Machine-learning estimates, not calculations

Task: estimate the ML-predicted HSE06 result for Br on O's site next to K on Si's site in alpha-quartz SiO2 in P3221.
Answer: binding energy (positive if they attract) (between neutral defects) 7.87 eV